Predictions of a model fitted to DFT for possibly hypothetical materials:

Calculations on amorphous Fe-Mo-Ga (38 at.% Mo and 7 at.% Ga, balance Fe) with ML-r2SCAN meta-GGA (remark: a learned potential made the glass; the modulus is about 15% above a fully relaxed glass's) yield a Young's modulus of 148 GPa.
Calculations on the Au(001)/SnO₂(100) interface with ML-r2SCAN+rVV10 (remark: this method failed a lab check) yield a work of separation of 0.8 J/m².